Estimates for ideal, clean interfaces

crystal; method; remark; W_sep [J/m2]
Ni3Si(111) (Pm-3m)/NiSi2(111) (Fm-3m) interface; ML-predicted r²SCAN+rVV10; -; 3.28
C2/m TiO(001) on Pnnm FeAs2(010); ML-predicted r²SCAN+rVV10; this method failed a lab check: work of separation; 1.97
Im-3m K(110) on Pnma NiSi(001); ML-predicted r²SCAN+rVV10; -; 1.19
P63/mmc Sr(10-11) on I4/mmm Hf3Te2(001); ML-predicted r²SCAN+rVV10; -; 1.04